* tetragonal Zr₃FeCo₇Ni [P4̄2m, tetragonal]: ML-r²SCAN mean interband ε2 from 800 to 2500 nm 47.7
* Sc8FeCuO4 [Cmcm]: ML-r²SCAN mean interband ε2 from 800 to 2500 nm 27.3
* orthorhombic SrHf₂V₃Sb [Cmcm, orthorhombic]: ML-r²SCAN mean interband ε2 from 800 to 2500 nm 27.8
* monoclinic U₂Pd₄Rh [C2/m, monoclinic]: ML-r²SCAN mean interband ε2 from 800 to 2500 nm 38.7
* HfRh2Ag [Fm-3m]: ML-r²SCAN mean interband ε2 from 800 to 2500 nm 32.1
* V6WSc [Pm-3]: ML-r²SCAN mean interband ε2 from 800 to 2500 nm 59.7
* monoclinic Ca₂MgAu₂Co₃ [Cm, monoclinic]: ML-r²SCAN mean interband ε2 from 800 to 2500 nm 32.0
* monoclinic Pt₅AuSb₆ [C2/c, monoclinic]: ML-r²SCAN mean interband ε2 from 800 to 2500 nm 48.2